Estimates for ideal, clean interfaces

| formula | method | remark | work of separation [J m⁻²] |
|---|---|---|---|
| CaCO3 (10−14)–Ag (001) interface | estimated r2SCAN+rVV10 | this method failed a lab check: a work of adhesion's change between two substrates | 0.53 |